KSr₃SbRh₂O₉ (space group P1̄, #2) by ML-r2SCAN with spin–orbit coupling => r2SCAN gap with SOC 1.08 eV
CdSnH₃₅C₃₁O₆F (space group P3, #143) by ML-r2SCAN+rVV10 shifted to the HSE06 gap => birefringence value (Δn) at λ = 589 nm 0.060